Estimates, from a fitted model

# ML-estimated Debye characteristic temperature [K]; ML-estimated formation enthalpy per atom [eV/atom]; ML-estimated thermal conductivity [W/(m K)]; ML-estimated Young's modulus [gigapascals]; ML-estimated highest zone-centre phonon frequency [cm⁻¹]
ZrNi2Ge 340 -0.70 8.2 160 242
LaAuBi2 160 -0.72 16.9 64 121
LaCd2Ge2 250 -0.45 15.4 90 203
CuIr2Te3.8S0.2 160 -0.27 3.04 65 256
Ni0.9Zr0.1 410 -0.24 36.2 210 295
Cu4Ge7Te16 180 -0.15 1.73 41 222
Nd2C2O7 410 -2.78 1.50 110 1516
ScTaNb 210 -0.03 16.7 90 257